Estimated by a model fitted to DFT

We ran surrogate r2SCAN+rVV10 on tetragonal Ta<sub>2</sub>Se(001) deposited on triclinic HfZrO<sub>4</sub>(110) [baddeleyite (110)] (remark: this method failed a lab check: work of separation) and found that its work of separation is 0.48 J/m².